Surrogate-model predictions

Ti(0001) on Ti-ended PbTiO3(100) (tetragonal perovskite structure); ML-predicted r2SCAN+rVV10 (remark: this method failed a lab check: a work of adhesion's change between two substrates); interface separation energy: 3.56 J/m2
Mg(10-11) grown on Ta2GaC(0001); ML-predicted r2SCAN+rVV10; work of separation per unit area: 2.91 J/m2
Pd(100) grown on SiS2(100); ML-predicted r2SCAN+rVV10 (remark: this method failed a lab check: work of separation); work of separation per unit area: 1.44 J/m2
P6/mmm HfB2(10-11) on Fm-3m Pb(111); ML-predicted r2SCAN+rVV10; work of separation per unit area: 1.68 J/m2
P-3m1 Zr5Te6(10-10) on P63/mmc CaIn2P2(0001); ML-predicted r2SCAN+rVV10 (remark: this method failed a lab check: work of separation); work of separation per unit area: 1.35 J/m2
Na(110) coating on WB(110); ML-predicted r2SCAN+rVV10 (remark: this method has passed no lab check, and failed one on pairs that react); interface separation energy: 1.49 J/m2
Mo(110) coating on LaInO3(010); ML-predicted r2SCAN+rVV10 (remark: this method failed a lab check: a work of adhesion's change between two substrates); interface separation energy: 2.87 J/m2
P63/mmc Nb2GaC(10-10) on R-3m PtCoO2(01-12); ML-predicted r2SCAN+rVV10; work of separation per unit area: 2.21 J/m2